Estimates, from a fitted model

Columns: ML-estimated direct band gap [eV]; ML-estimated Debye temperature [K]; ML-estimated modulus of compression [GPa]
Tl2S2.7Te0.3 1.7 143 25.9
Ag3Cd6Ga3S16Ti2 2.7 234 51
Ba0.5Sr0.5Mn0.01Sn0.99O3 3.8 506 164
K2PtN2 1.7 236 38.2
Ba4MnN9Ti3 1.5 365 103
NSbZn3 0.76 267 84
BrCuH3N3P3S3 2.6 231 17.8
KEuCl3 3.7 199 23.8